Estimated by a model fitted to DFT

I41md NbP(001) on R-3 Y6WO12(01-12) by surrogate r2SCAN+rVV10 (remark: this method failed a lab check: work of separation) -> work of separation W_sep 2.05 J/m^2
tetragonal VNi3(101) deposited on bcc Mo(110) by surrogate r2SCAN+rVV10 -> work of separation W_sep 5.24 J/m^2
α-Ti3AlC2(0001) deposited on hcp Er(10-11) by surrogate r2SCAN+rVV10 -> work of separation W_sep 3.18 J/m^2
L21 Co2FeSi(100) deposited on orthorhombic PdF4(100) by surrogate r2SCAN+rVV10 (remark: this method failed a lab check: work of separation) -> work of separation W_sep 4.62 J/m^2
cubic LaCd(110) deposited on orthorhombic perovskite SrRuO3(100) by surrogate r2SCAN+rVV10 -> work of separation W_sep 3.79 J/m^2
tetragonal Hf5Te4(110) deposited on tetragonal YSi2(001) by surrogate r2SCAN+rVV10 -> work of separation W_sep 1.15 J/m^2
cubic AlAs(100) deposited on cubic SrTiO3(100) by surrogate r2SCAN+rVV10 -> work of separation W_sep 1.88 J/m^2
B20 PdGa(110) deposited on cubic NbC(100) by surrogate r2SCAN+rVV10 -> work of separation W_sep 1.85 J/m^2
bcc V(110) deposited on cubic LaMg2(110) by surrogate r2SCAN+rVV10 -> work of separation W_sep 2.59 J/m^2
MAX-phase Ti2GaN(0001) deposited on anti-ThCr2Si2-type Gd2BiO2(103) by surrogate r2SCAN+rVV10 -> work of separation W_sep 3.18 J/m^2
Al(001)–Zr-terminated CaZrO3(010) interface by surrogate r2SCAN+rVV10 (remark: this method failed a lab check: a work of adhesion's change between two substrates) -> work of separation W_sep 1.36 J/m^2
tetragonal CoPt(001) deposited on monoclinic Bi2Se3O10(110) by surrogate r2SCAN+rVV10 (remark: this method failed a lab check: work of separation) -> work of separation W_sep 2.1 J/m^2
tetragonal YSi2(001) deposited on perovskite YCrO3(001) by surrogate r2SCAN+rVV10 (remark: this method failed a lab check: work of separation) -> work of separation W_sep 1.37 J/m^2
L12 ScRh3(110) deposited on cubic GaAs(100) by surrogate r2SCAN+rVV10 (remark: this method failed a lab check: work of separation) -> work of separation W_sep 3.47 J/m^2
cubic LuS(100) deposited on cubic FeNi3(110) by surrogate r2SCAN+rVV10 -> work of separation W_sep 2.53 J/m^2
Sr(111)–Li3PO4(110) interface by surrogate r2SCAN+rVV10 (remark: this method failed a lab check: a work of adhesion's change between two substrates) -> work of separation W_sep 0.42 J/m^2